Surrogate-model predictions for real and hypothetical materials.

Formula; Space group; Case; Method; Result
C; P63/mmc; dilute Ca solute; ML-r2SCAN+rVV10; heat of solution from its element 6.82 eV
Mg6CSi2; Fm-3m; -; ML-r²SCAN; shear modulus 56 GPa
SrLaHf2N4; R-3m; -; ML-r²SCAN; bulk modulus 176 GPa
La6CTe5; C2/m; (001) surface; ML-r2SCAN+rVV10; work function 3.54 eV